Formula  Method  Remark  Density [g/cm³]
glassy boron titanium oxide (Ti/(B+Ti) = 0.23)  ML-r²SCAN+rVV10  a learned potential made the glass  2.36